Estimated by a model fitted to DFT

La(001) deposited on Zr-terminated ZrB₂(0001) by surrogate r2SCAN+rVV10 (remark: this method has passed no lab check, and failed one on pairs that react) → work of separation 2.49 J/m²
body-centered tetragonal In(001)/tetragonal Nb₃Si(100) by surrogate r2SCAN+rVV10 → work of separation 2.39 J/m²
I41/amd TiO2(101) on Ama2 Sr2GeSe4(010) by surrogate r2SCAN+rVV10 → work of separation 0.72 J/m²
La(111) deposited on corundum-structured Ga₂O₃(112̄0) by surrogate r2SCAN+rVV10 (remark: this method failed a lab check: a work of adhesion's change between two substrates) → work of separation 3.21 J/m²